# Properties predicted by machine learning for materials that may not exist (not simulated directly)

crystal, space group, theory, remark, result
KCdAsO4, Pnma, ML-r2SCAN, -, predicted bandgap 3.1 eV
SrSO₃, P4₂/mnm, ML-r2SCAN, without LO-TO splitting, top zone-centre optical mode 1034 cm^-1